Rough figures, taken from calculations and perturbed at random.

For the upper bound on the 3D migration barrier of Cl migration by the vacancy mechanism in Ga2O3 (C2/m, β-phase, on O's site, paired with a vacancy of O, charge +1), approximate r2SCAN meta-GGA yields 4.2 eV.
[approximate r2SCAN meta-GGA] The upper bound on the 3D migration barrier for N migration by the interstitial mechanism in SnO2 (P42/mnm, rutile, charge +1, unpaired electrons: 2) (remark: If the spin changes on the way, to 0 unpaired electrons, the barrier in r2SCAN could be as low as 1.06 eV; If the spin changes on the way, to 0 unpaired electrons, the barrier in HSE06 could be as low as 1.03 eV) is about 1.68 eV.
Here the upper bound on the 3D migration barrier for Au migration by the interstitial mechanism in HfZrO4 (Pc, ordered ferroelectric, charge +3) (remark: r2SCAN's barrier changed by +0.33 eV from the smaller supercell to the larger, so it may not be converged in the cell's size) is given by approximate r2SCAN meta-GGA as about 3.61 eV.
Question: For diffusion of interstitial Mg in α-quartz germanium oxide (P3₁21, q=+2), what is the upper bound on the 3D migration barrier in approximate r2SCAN meta-GGA? Answer: about 1.59 eV.
With the approximate r2SCAN meta-GGA functional, the upper bound on the 3D migration barrier for diffusion of interstitial Mn in orthorhombic disilicon dinitride oxide (Cmc2₁, q=0, unpaired electrons: 3) (remark: In HSE06 the form with 5 unpaired electrons is 0.12 eV lower, and its own barrier is 0.47 eV) works out to 2.69 eV.
The approximate r2SCAN meta-GGA functional places the upper bound on the 3D migration barrier for diffusion of interstitial In in rhombohedral yttrium oxyfluoride (R-3m, q=+3) (remark: r2SCAN's barrier changed by +0.36 eV from the smaller supercell to the larger, so it may not be converged in the cell's size; In r2SCAN the search met a form with two or more host atoms on other elements' sites, 3.2 eV under the path's top; The lowest form's or the saddle's largest moves, in the smaller cell and then in HSE06, add up to over 0.8 Å, so HSE06's value is less sure) at 4.19 eV.
If you need the upper limit on E_mig for (0 1 0) in-plane diffusion for W migration by the interstitial mechanism in HfZrO4 (Pc, ordered ferroelectric, charge +6) (remark: r2SCAN's barrier changed by -1.08 eV from the smaller supercell to the larger, so it may not be converged in the cell's size; In r2SCAN a form with the displaced host atom further from the guest, or the host further rearranged, lies up to 0.8 eV below the lowest compact form; The r2SCAN search in 96 sites also met a path whose top is at only about 2.0 eV), approximate r2SCAN meta-GGA gives about 3.1 eV.
At the approximate r2SCAN meta-GGA level, the upper limit on E_mig for (1 0 0) in-plane diffusion for diffusion of interstitial He in orthorhombic disilicon dinitride oxide (Cmc2₁, q=0) is 1.93 eV.
The approximate r2SCAN meta-GGA prediction for the upper limit on E_mig for (1 0 0) in-plane diffusion of diffusion of interstitial Hf in β-gallia (C2/m, q=+4) (remark: In r2SCAN a form with the displaced host atom further from the guest, or the host further rearranged, lies up to 0.4 eV below the lowest compact form) is about 1.7 eV.
